Estimates for ideal, clean interfaces

Rb2S(110) on top of LiO(0001) by ML-r2SCAN+rVV10 -> work of separation 1.03 J/m²
Fe3Al2Si4(001) on top of hexagonal MoS2(0001) by ML-r2SCAN+rVV10 (remark: this method failed a lab check: work of separation) -> work of separation 1.15 J/m²
R-3m Sb(01-15) on P-3m1 PtSe2(0001) by ML-r2SCAN+rVV10 -> work of separation 0.27 J/m²
Pmn21 Cu2CdSiS4(010) on Cmce FeSi2(110) by ML-r2SCAN+rVV10 -> work of separation 1.24 J/m²
Zr2InN(10-10) on top of cubic La(111) by ML-r2SCAN+rVV10 -> work of separation 1.69 J/m²
ZrTe(10-11) on top of Ag2BaSnS4(100) by ML-r2SCAN+rVV10 (remark: this method failed a lab check: work of separation) -> work of separation 1.63 J/m²
Pnnm FeAs2(010) on Pnma NaMgF3(010) by ML-r2SCAN+rVV10 -> work of separation 0.46 J/m²
LaZn(111) on top of ScBO3(10-11) by ML-r2SCAN+rVV10 (remark: this method failed a lab check: work of separation) -> work of separation 1.1 J/m²